Neural-network predictions for real and hypothetical materials (not simulated directly)

[ML-r²SCAN+rVV10] CsCdThPSe2 (Cmc21): mean electron effective mass = 0.7 electron masses
[ML-r²SCAN+U and HSE06] AgCo(SO4)F·2H2O (P2_1/m): static dielectric constant = 7
[ML-r²SCAN] Cd2O7P2 (P-1): bulk modulus = 88 GPa
[ML-r²SCAN+rVV10 with HSE06 band edges] tetragonal Ba2HfS4 (001) contacted by cubic Pd16S7 (110) (remark: this method failed a lab check): electron barrier = 0.0 eV
[ML-r²SCAN] CdCoGd4(101) surface (Pmn2_1): surface energy = 0.9 J/m²
[ML-r²SCAN] CoGdRu (Imma), V_Co^0, Co-rich chemical potentials: formation energy = 1.4 eV
[ML-r²SCAN] trinickel aluminide gate on amorphous zirconia (remark: a learned potential made the glass): unrelaxed work of separation = 2.0 J/m²
[ML-HSE] amorphous S13Te51Si36 (remark: a learned potential made the glass): estimated gap without tail states = 1.9 eV
[ML-r²SCAN] FeInSe3 (P3m1), (0001) surface, from the bulk band edges: ionization potential = 5.5 eV
[ML-r²SCAN] W3B2C2 (P63/mmc): estimated band gap = 0.0 eV
[ML-r²SCAN] C4TaZr4 (I4/m): formation energy = -0.8 eV per atom
[ML-r²SCAN+U on a learned potential's paths] LaMoO8VZn (P2/c), O vacancy hopping, ion charge: -2, path: the easiest: migration barrier = 0.6 eV
[ML-r²SCAN+rVV10 with HSE06 band edges] diamond-type carbon (001)/rhodium (001) interface: electron barrier = 4.5 eV
[ML-r²SCAN+rVV10] P-3m1 Pd3P2S8(0001) on R-3m RbSmSe2(10-14) (remark: this method failed a lab check): work of separation = 0.2 J/m²
[ML-r²SCAN+U] Fe2K5O13V3 (C2/m): formation energy = -2.3 eV per atom
[ML-r²SCAN+rVV10] Au6CaSc5(123) surface (Immm): work function = 3.5 eV